Machine-learning estimates, not calculations

Task: estimate the ML-r2SCAN+rVV10 result for an orthorhombic SrCO3 (100)/rhombohedral InF3 (0001) junction.
Answer: ideal work of separation 0.84 J/m²

Q: What does ML-r2SCAN+rVV10 give for P63/mcm Ti5Si3(0001) on P-3m1 PtSe2(0001)?
A: The ideal work of separation is 2.19 J/m².

Q: What does ML-r2SCAN+rVV10 give for a monoclinic TaTe2 (20-1)/tetragonal TiAl3 (001) junction?
A: The ideal work of separation is 1.28 J/m².

Task: estimate the ML-r2SCAN+rVV10 result for a hexagonal PtSn (10-10)/orthorhombic ScGe (010) junction.
Answer: ideal work of separation 1.94 J/m²

Q: What does ML-r2SCAN+rVV10 give for a rhombohedral Ti8C5 (01-15)/trigonal Ti2O (0001) junction?
A: The ideal work of separation is 4 J/m².

Q: What does ML-r2SCAN+rVV10 give for a cubic YIr2 (111)/rhombohedral HgIn (01-12) junction?
A: The ideal work of separation is 2.85 J/m².

Task: estimate the ML-r2SCAN+rVV10 result for a cubic YZn (111)/rhombohedral SnSb2Te4 (0001) junction (remark: this method failed a lab check: work of separation).
Answer: ideal work of separation 2.34 J/m²

Task: estimate the ML-r2SCAN+rVV10 result for an orthorhombic MgSiN2 (010)/hexagonal GaN (10-10) junction.
Answer: ideal work of separation 1.99 J/m²

Q: What does ML-r2SCAN+rVV10 give for a rhombohedral Pt3Te4 (0001)/TiSi2 (021) (Cmcm) junction?
A: The ideal work of separation is 0.84 J/m².

Q: What does ML-r2SCAN+rVV10 give for Im-3m Mo(100) on P4/mmm TlAlF4(001) (remark: this method failed a lab check: work of separation)?
A: The ideal work of separation is 0.51 J/m².

Task: estimate the ML-r2SCAN+rVV10 result for a cubic HfB12 (111)/cubic CeO2 (111) junction (remark: this method failed a lab check: work of separation).
Answer: ideal work of separation 2.26 J/m²

Q: What does ML-r2SCAN+rVV10 give for a cubic BeS (111)A/rhombohedral GaGeTe (0001) junction?
A: The ideal work of separation is 0.3 J/m².

Q: What does ML-r2SCAN+rVV10 give for a cubic ScSe (100)/tetragonal AlGaAs2 (112) [zincblende (110)] junction (remark: this method failed a lab check: work of separation)?
A: The ideal work of separation is 0.86 J/m².

Q: What does ML-r2SCAN+rVV10 give for an orthorhombic CoGe2 (110)/hexagonal Ta4AlC3 (0001) junction?
A: The ideal work of separation is 4.42 J/m².

Task: estimate the ML-r2SCAN+rVV10 result for a tetragonal Ti3Ge (101)/cubic Ar (111) junction (remark: this method failed a lab check: work of separation).
Answer: ideal work of separation 0.17 J/m²

Task: estimate the ML-r2SCAN+rVV10 result for a hexagonal Tm (0001)/cubic Cr3Si (111) junction.
Answer: ideal work of separation 3.86 J/m²